# Neural-network predictions (not calculations)

Formula	Symmetry	Theory	Bulk modulus B [GPa]
BGaMo3	C2/m, no. 12	ML-r2SCAN meta-GGA	238